These calculated values have been blurred a little, so none is exact

La on Hf's site next to a vacancy of O in HfZrO4 (Pc) (an ordered alloy) was studied in approximate HSE06, where its (-/2-) double acceptor level above the valence band equals 5.55 eV. A pair made of Nb substituting for Mo and F substituting for S (Nb_Mo–F_S) in 2H-MoS2 was studied in approximate HSE06, where its acceptor ionization energy (0/-) equals 1.35 eV.